| Crystal | Space group | System | Functional | Remark | Result |
|---|---|---|---|---|---|
| KBaHfWO₅N | Imm2 | - | ML-hybrid DFT (HSE06) | - | predicted bandgap energy 3.07 eV |
| DyAgO₂ | R-3m | - | ML-DFT (r2SCAN) | - | Tr(κL)/3 of the isotopically pure material at room temperature (BTE, r2SCAN functional) 13.0 W/(m K) |
| Re3Os on amorphous ZrO2 | - | - | ML-DFT (r2SCAN) | a learned potential made the glass; this method failed a lab check | effective work function 4.34 eV |
| TlB₆P₂ | P-1 | - | ML-r2SCAN, quasi-harmonic to first order | - | average linear CTE at room temperature (r2SCAN) 7.3 10⁻⁶/K |
| KZn2TeSe3 | Pmm2 | - | ML-r2SCAN+rVV10 | without LO-TO splitting | highest optical phonon frequency at Γ 248 cm^-1 |
| Cs5GeO3(NH)(NH2) | P1 | - | ML-DFT (r2SCAN) | - | bulk modulus K 18.3 GPa |
| Li8IrO6 | R-3 | (10-17) surface, from the bulk band edges | ML-r2SCAN+U | - | ionization potential 3.23 eV |
| Fe3Ge2O8 | P21/c | - | ML-r2SCAN+U and HSE06 | - | electronic contribution to the dielectric constant 4.19 |
| ErTeF | P4/nmm | (001)-oriented surface | ML-DFT (r2SCAN) | 4f levels left out | ionization potential 5.94 eV |
| Mg₃Hf/amorphous Al₂O₃ interface, interfacial oxygen 4.5 nm⁻² | - | - | ML-DFT (r2SCAN) | a learned potential made the glass; this method failed a lab check | effective work function 3.28 eV |
| PtPb₄ contact to Si(100) | - | - | ML-r2SCAN with HSE06 band edges | this method failed a lab check | n-type SBH 0.65 eV |
| BaSr₄Np₂MoN₉ | P-1 | (100)-oriented surface | ML-DFT (r2SCAN) | - | ionization potential 2.08 eV |
| amorphous TiO₂-Y₂O₃-SiO₂-Al₂O₃ (molar ratio 47.1:15.9:25.5:11.5) | - | - | ML-DFT (r2SCAN) | a learned potential made the glass | predicted band gap including tail states 3.29 eV |
| Pt₂TiS₆ | C2/m | - | ML-hybrid DFT (HSE06) | - | electronic contribution to the dielectric constant 10.9 |
| amorphous Sr44Al24Si21Y11 oxide | - | - | ML-DFT (r2SCAN) | a learned potential made the glass | predicted band gap including tail states 4.00 eV |
| CaLaNi | Cmcm | (110)-oriented surface | ML-DFT (r2SCAN) | - | work function 2.60 eV |
| CsHf₃Te₃ | P6₃/m | (12-31)-oriented surface | ML-r2SCAN+rVV10 | - | surface energy σ 0.44 J/m^2 |
| Li6Sc2V3GaO12 | Pmma | (100) surface | ML-r2SCAN+rVV10 | - | surface energy σ 1.30 J/m^2 |
| orthorhombic KNbO₃(100) on tetragonal CdGeAs₂(100) | - | - | ML-r2SCAN+rVV10 with HSE06 band edges | - | barrier height for holes going from the film to the substrate -3.22 eV |
| amorphous Ga₀.₇Al₀.₃O₁.₂₃N₀.₁₈ | - | - | an ML model of a learned potential | - | mass density ρm 3.95 g/cc |
| YWB4 | Pbam | - | ML-DFT (PBEsol) | - | electrical resistivity at 300 K 41.7 micro-ohm cm |
| Mg₂ZnTe₃ | Cc | - | ML-GW (G0W0 from HSE06) | - | predicted bandgap energy 3.69 eV |
| Cs₂CdI₄ | P-42m | - | ML-r2SCAN+rVV10 | - | predicted bandgap energy 3.18 eV |
| Ni₇₉Ta₂₁ glass | - | - | ML-DFT (r2SCAN) | a learned potential made the glass | formation energy per atom (E_form) -0.12 eV/atom |
| Pb₂ZrSi₂O₈ | P4bm | - | ML-DFT (r2SCAN) | - | predicted bandgap energy 3.89 eV |
| Ta₃MnAl₂Pt₆C₃ | I-4m2 | - | ML-DFT (r2SCAN) | - | αV/3 at room temperature 6.7 10⁻⁶/K |
| WIr₂ | P2₁/m | - | ML-DFT (r2SCAN) | - | formation energy from the elements -0.30 eV/atom |
| MgTiMn₂Te₄O₁₄ | P-1 | - | ML-r2SCAN+U | - | formation energy from the elements -1.82 eV/atom |
| Y₂CrFe₃S₉ | Cm | (100)-oriented surface, from the bulk band edges | ML-hybrid DFT (HSE06) | - | ionization potential 6.35 eV |
| CoSi₂ contact to GaP(100) | - | - | ML-DFT (r2SCAN) | - | interface energy 1.40 J/m^2 |
| ZrTiSi | P4/nmm | - | ML-DFT (r2SCAN) | - | plasma energy ħω_p (r2SCAN) 3.52 eV |
| SmMnPO | R3 | - | ML-DFT (r2SCAN) | without LO-TO splitting | highest optical phonon frequency at Γ 478 cm^-1 |